Machine-learning estimates, not calculations

surrogate r2SCAN meta-GGA predicts that diffusion of the Zn_Si-V_Si complex in 4H-carborundum (P63mc) (doubly positive) has a migration barrier of 4.26 eV.

ML-estimated HSE06 hybrid DFT predicts that diffusion of interstitial vanadium in monoclinic zirconium(IV) oxide (P21/c) (net charge +5) has a migration barrier of 1.94 eV.

ML-HSE06 hybrid DFT predicts that diffusion of interstitial antimony in rhombohedral yttrium oxide fluoride (R-3m) (triply positive) has a migration barrier of 1.97 eV.

ML-r2SCAN meta-GGA gives Ag migration by the interstitial mechanism in InGaAs2 (P-4m2) (ordered zinc-blende, charge +2) a migration barrier of 0.47 eV.

ML-estimated HSE06 hybrid DFT gives diffusion of interstitial nickel in diamond-cubic carbon (Fd-3m) (doubly positive) a migration barrier of 1.05 eV.

ML-estimated r2SCAN meta-GGA gives I migration by the vacancy mechanism in ZrSiO4 (I41/amd) (zircon-type, on O's site, paired with a vacancy of O, charge +1) a migration barrier of 4.15 eV.

ML-HSE06 hybrid DFT predicts that diffusion of interstitial selenium in zincblende gallium(III) antimonide (F-43m) (doubly positive) has a migration barrier of 1.14 eV.

ML-r2SCAN meta-GGA predicts that diffusion of the Co_Si-V_Si complex in orthorhombic nickel monosilicide (Pnma) has a migration barrier of 1.8 eV.

ML-estimated r2SCAN meta-GGA gives F migration by the vacancy mechanism in TiO2 (P42/mnm) (rutile, on O's site, paired with a vacancy of O, charge +3) a migration barrier of 1.1 eV.

ML-predicted HSE06 hybrid DFT predicts that Mn migration by the vacancy mechanism in Sc2O3 (Ia-3) (bixbyite, on Sc's site, paired with a vacancy of Sc, charge +1) has a migration barrier of 2.8 eV.

surrogate r2SCAN meta-GGA gives Se migration by the vacancy mechanism in GeO2 (P42/mnm) (rutile, on O's site, paired with a vacancy of O, charge +2) a migration barrier of 2.74 eV.

ML-r2SCAN meta-GGA gives diffusion of interstitial antimony in diamond-cubic elemental silicon (Fd-3m) (triply positive) a migration barrier of 1.52 eV.

ML-predicted r2SCAN meta-GGA predicts that diffusion of interstitial iodine in bulk 2H-moly disulfide (P63/mmc) (singly positive) has a migration barrier of 0.71 eV.

ML-predicted r2SCAN meta-GGA predicts that diffusion of interstitial beryllium in hexagonal lanthanum sesquioxide (P-3m1) (net charge 0) has a migration barrier of 1.22 eV.

surrogate r2SCAN meta-GGA gives diffusion of interstitial tungsten in polar orthorhombic hafnium(IV) oxide (Pca21) (triply positive) a migration barrier of 2.83 eV.

ML-estimated r2SCAN meta-GGA predicts that Al migration by the interstitial mechanism in Si3N4 (P63/m) (β-phase, charge -1) has a migration barrier of 0.52 eV.

estimated r2SCAN meta-GGA gives diffusion of interstitial titanium in wurtzite aluminium nitride (P63mc) (net charge +4) a migration barrier of 2.03 eV.

ML-estimated r2SCAN meta-GGA predicts that diffusion of interstitial tantalum in zincblende gallium monoarsenide (F-43m) (net charge +5) has a migration barrier of 2.45 eV.

estimated r2SCAN meta-GGA predicts that diffusion of interstitial indium in rhombohedral lanthanum aluminium oxide (R-3c) (singly positive) has a migration barrier of 1.09 eV.

surrogate r2SCAN meta-GGA predicts that diffusion of interstitial arsenic in ordered ferroelectric Hf0.5Zr0.5O2 (Pc) (triply positive) has a migration barrier of 2.05 eV.

ML-predicted HSE06 hybrid DFT gives diffusion of interstitial cobalt in garnet Y3Al5O12 (Ia-3d) (doubly positive) a migration barrier of 0.69 eV.

ML-r2SCAN meta-GGA predicts that diffusion of interstitial zirconium in orthorhombic yttrium(III) fluoride (Pnma) (net charge 0) has a migration barrier of 0.98 eV.

ML-estimated HSE06 hybrid DFT gives diffusion of interstitial antimony in zincblende aluminium arsenide (F-43m) (singly negative) a migration barrier of 1.07 eV.

ML-estimated r2SCAN meta-GGA predicts that diffusion of interstitial iron in rutile tin(IV) oxide (P42/mnm) (doubly positive) has a migration barrier of 0.69 eV.

estimated r2SCAN meta-GGA predicts that diffusion of the Mn_N-V_N complex in WC-type tantalum(III) nitride (P-6m2) has a migration barrier of 4.59 eV.

ML-estimated r2SCAN meta-GGA predicts that diffusion of interstitial palladium in zincblende zinc monoselenide (F-43m) (singly positive) has a migration barrier of 0.24 eV.

ML-r2SCAN meta-GGA predicts that Zr migration by the interstitial mechanism in Al2O3 (R-3c) (corundum, charge 0) has a migration barrier of 2.15 eV.

estimated HSE06 hybrid DFT gives diffusion of the N_Te-V_Te complex in zincblende cadmium(II) telluride (F-43m) (singly negative) a migration barrier of 1.89 eV.

ML-predicted r2SCAN meta-GGA gives diffusion of the Ag_Si-V_Si complex in fluorite-type cobalt disilicide (Fm-3m) a migration barrier of 1.86 eV.

estimated r2SCAN meta-GGA predicts that N migration by the interstitial mechanism in ZnO (P63mc) (wurtzite, charge +3) has a migration barrier of 1.41 eV.

ML-predicted r2SCAN meta-GGA predicts that Te migration by the interstitial mechanism in SiO2 (P3221) (α-quartz, charge 0) has a migration barrier of 0.64 eV.

estimated HSE06 hybrid DFT gives diffusion of interstitial palladium in bixbyite diindium trioxide (Ia-3) (triply positive) a migration barrier of 1.36 eV.